Surrogate-model predictions

estimated HSE06 gives the Nb_Hf-Ta_Hf complex in monoclinic HfO2 a binding energy in the neutral charge state of 0.37 eV. ML-r2SCAN predicts that N migration by the vacancy mechanism in SiC (P63mc) (4H, on C's site, paired with a vacancy of C, charge +1) has an activation energy for migration of 4.09 eV. surrogate HSE06 predicts that the Se_S-Ni_i complex in 2H-MoS2 has a pair binding energy at total charge +1 of -0.08 eV. surrogate r2SCAN gives Sn_Si–V_Si pair in NiSi2 (fluorite-type) an energy barrier for diffusion (excluding formation) of 1.82 eV. ML-estimated r2SCAN gives In_Si–V_Si pair in NiSi (orthorhombic) a migration barrier of 2.02 eV. surrogate HSE06 predicts that a complex of a single K atom replacing Zr and a single Ba atom replacing Hf at nearest-neighbour separation in HfZrO4 (Pc) (an ordered alloy) (remark: shallow levels aren't counted) has a -3/-5 ionization level above the VBM of 2.23 eV. ML-HSE06 gives a nearest-neighbor pair of interstitial nitrogen and a manganese atom at an interstitial site in rutile TiO2 a pair binding energy at total charge +5 of 0.05 eV. estimated HSE06 predicts that a carbon atom occupying an oxygen site paired with nitrogen in place of one oxygen atom in hexagonal La2O3 has a charge-conserving binding energy for C_O(+6) + N_O(-1) → C_O–N_O(+5) of 2.66 eV. ML-HSE06 predicts that the Na_In-V_O complex in crystalline InGaZnO4, with Ga and Zn ordered in rows has a binding energy for all-neutral constituents of 5.25 eV. ML-estimated HSE06 gives the 1NN complex of an extra K atom between lattice sites with the Ge-on-Al substitution in w-AlN a complex binding energy with E_F at the conduction band's bottom of 1.26 eV. ML-HSE06 predicts that a Ni_i interstitial beside an extra, interstitial H atom in rhombohedral perovskite LaAlO3 (remark: shallow levels aren't counted) has an energy of the +2/+1 transition above the valence band top of 3.12 eV. ML-estimated HSE06 gives the Hf_Al-I_O pair in theta-Al2O3 a binding energy (Fermi level at the valence band's top) of -0.82 eV. surrogate HSE06 predicts that the F_O substitutional defect directly beside an extra Be atom between lattice sites in α-quartz SiO2 has a binding energy in the neutral charge state of 1.54 eV. ML-HSE06 predicts that a Cl atom occupying a N site next to N in place of one Ga atom in wurtzite GaN has a complex binding energy, Cl_N(0) + N_Ga(-1) → Cl_N–N_Ga(-1) of 3.39 eV. ML-predicted DFT-HSE06 predicts that a substitutional vanadium atom complexed with a substitutional Te atom in diamond-cubic Ge (Fd$\bar{3}$m, cubic) has a binding energy (positive if they attract) (Fermi level at the valence band's top) of 0.38 eV. estimated HSE06 gives Zr in place of one Hf atom paired with a Cl_i interstitial in HfSiO4 (I41/amd) a binding energy (positive if they attract) (Zr_Hf(0) + Cl_i(0) → Zr_Hf–Cl_i(0)) of 0.31 eV.